monoclinic NbCa5N5 (C2/m) / ML-DFT (r2SCAN) / predicted volume deformation potential of the band gap aV: -0.02 eV